| Crystal | Space group | Functional | Estimated band-gap energy [eV] |
|---|---|---|---|
| KMg2Sn2BF14 | C2/c | ML-hybrid DFT (HSE06) | 5.5 |
| Ca2Pt3Al4Si | P-4m2 | ML-hybrid DFT (HSE06) | 0.0 |
| BaMnP2O7 | Pnma | ML-hybrid DFT (HSE06) | 5.6 |
| CaSe3 | Pc | ML-hybrid DFT (HSE06) | 1.2 |
| YAlBr6 | P-1 | ML-hybrid DFT (HSE06) | 4.6 |
| K2NaAs3Se9 | P-42m | ML-HSE06+D3 | 1.9 |
| BiAuS2 | C2/c | ML-evGW0 | 1.8 |
| Y24Al7IrO48 | P1 | ML-hybrid DFT (HSE06) | 2.9 |